Learned estimates of DFT results for real and hypothetical materials (not calculations)

When Mn(HF2)2 (Fddd) is calculated with ML-r2SCAN+U, the hole effective mass mp* is 11.0 m_e.
When Na₃Li₂LaSi₂O₈ (Cmce) is calculated with ML-DFT (r2SCAN), the hole effective mass mp* is 5.2 m_e.
We ran ML-r2SCAN+rVV10 on Ge₂OF₂ (C2/m) and found that its hole effective mass mp* is 1.73 m_e.
When Mg₃Ge₂H₄Pb₂O₁₂ (Ccc2) is calculated with ML-r2SCAN+rVV10, the hole effective mass mp* is 2.63 m_e.